Mo(Zr) alloy at 750 K / ML-r²SCAN / GB segregation free energy -0.60 eV
NbB3 (space group R-3m) / ML-r²SCAN / predicted bandgap 0.00 eV